Sn–P–Se glass (22 at.% Sn, 5 at.% P and 73 at.% Se)
functional: ML-r2SCAN+rVV10
remark: a learned potential made the glass
tensile modulus: 17.7 GPa

La-Mg-Sr-O-N glass (cation ratio La:Mg:Sr = 80:12:8, N/(N+O) = 0.22)
functional: ML-r2SCAN+rVV10
remark: a learned potential made the glass
tensile modulus: 71 GPa

amorphous Fe66B9Co16Zr9
functional: ML-r²SCAN
remark: a learned potential made the glass; the modulus is about 15% above a fully relaxed glass's
tensile modulus: 143 GPa

amorphous As13Ba19Se68
functional: ML-r2SCAN+rVV10
remark: a learned potential made the glass
tensile modulus: 20.1 GPa

Nb–Br glass (61 at.% Nb and 39 at.% Br, mass density 2.316 g cm⁻³)
functional: ML-r2SCAN+rVV10
remark: a learned potential made the glass
tensile modulus: 72 GPa

ZnBOx glass (Zn:B = 51:49)
functional: ML-r2SCAN+rVV10
remark: a learned potential made the glass
tensile modulus: 71 GPa

glassy Fe–Zr–Ta–Si (45 at.% Fe, 31 at.% Zr, 15 at.% Ta and 9 at.% Si)
functional: ML-r²SCAN
remark: a learned potential made the glass; the modulus is about 15% above a fully relaxed glass's
tensile modulus: 111 GPa

InSnSiOx glass (In:Sn:Si = 68:29:3)
functional: ML-r2SCAN+rVV10
remark: a learned potential made the glass
tensile modulus: 112 GPa

glassy Ca–Al–Ti–P (32 at.% Ca, 31 at.% Al, 21 at.% Ti and 16 at.% P)
functional: ML-r²SCAN
remark: a learned potential made the glass; the modulus is about 15% above a fully relaxed glass's
tensile modulus: 59 GPa

glassy Co–Mo–B (84 at.% Co, 8 at.% Mo and 8 at.% B)
functional: ML-r²SCAN
remark: a learned potential made the glass; the modulus is about 15% above a fully relaxed glass's
tensile modulus: 164 GPa

amorphous Fe59Co18B16Ta7
functional: ML-r²SCAN
remark: a learned potential made the glass; the modulus is about 15% above a fully relaxed glass's
tensile modulus: 170 GPa

indium silicon oxide glass (Si/(In+Si) = 0.13)
functional: ML-r2SCAN+rVV10
remark: a learned potential made the glass
tensile modulus: 102 GPa